Estimated by a model fitted to DFT

Formula  Functional  Remark  Work of separation (WoS) [J m-2]
cubic Au(111)/tetragonal MoO2(001) junction  estimated r²SCAN+rVV10  -  1.5
cubic InTe(111)/hexagonal La(0001) junction  estimated r²SCAN+rVV10  -  1.9
Fm-3m PbF2(111) on R-3 SbI3(0001)  estimated r²SCAN+rVV10  -  0.3
hexagonal Ti2AlN(10-10)/tetragonal ScPO4(110) junction  estimated r²SCAN+rVV10  this method failed a lab check: work of separation  0.9